{"compound": "Gd4Nb4In2O7", "space_group": "P21/m", "method": "ML-r²SCAN", "bulk modulus [GPa]": 124}
{"compound": "La2Ge3In5", "space_group": "Cmc21, No. 36", "method": "ML-r²SCAN", "energy of formation [eV per atom]": -0.44}
{"compound": "GaCsGe4Sb4O16", "space_group": "P-1, No. 2", "method": "ML-HSE", "predicted band gap [eV]": 4.41}
{"compound": "GaTi4Si", "space_group": "P4/mcc, No. 124", "method": "ML-r²SCAN", "energy of formation [eV per atom]": -0.56}
{"compound": "amorphous SiO2/HfO2 with a mixed-oxide dipole layer (75% Ba, 25% Sr)", "method": "ML-r²SCAN", "remark": "a learned potential made the glass; this method failed a lab check; the HfO2 is largely crystalline", "threshold shift [V]": -1.325}
{"compound": "Hg2ZnCs4Po2Se3", "space_group": "Fm-3m, No. 225", "method": "ML-r²SCAN+rVV10", "energy of formation [eV per atom]": -0.88}
{"compound": "HoHO", "space_group": "F-43m, No. 216", "method": "ML-r²SCAN+rVV10", "energy of formation [eV per atom]": -2.61}
{"compound": "amorphous Al2O3 with a Re3Pb metal gate", "method": "ML-r²SCAN", "remark": "a learned potential made the glass; this method failed a lab check", "effective work function [eV]": 4.45}
{"compound": "YIr2 on InGaP2(110)", "method": "ML-r²SCAN with HSE06 band edges", "remark": "this method failed a lab check", "electron barrier [eV]": 0.70}
{"compound": "glassy Sb0.41Se0.39Ge0.2", "method": "ML-r²SCAN+rVV10", "remark": "a learned potential made the glass", "formation energy [eV/atom]": -0.05}
{"compound": "CsScZr2N4", "space_group": "P63/mmc", "method": "ML-HSE", "predicted band gap [eV]": 1.83}
{"compound": "Ir2V3Ta3", "space_group": "Pmm2, No. 25", "method": "ML-r²SCAN", "plasma frequency [eV]": 3.73}